These calculated values have been blurred a little, so none is exact

* m-hafnium dioxide, substitutional Lu on the Hf site adjacent to substitutional Ca on the Hf site: approximate HSE06 binding energy of the complex (energy cost of separating the pair) for Ca_Hf²⁻ + Lu_Hf⁻ ⇌ (Ca_Hf-Lu_Hf)³⁻ -0.33 eV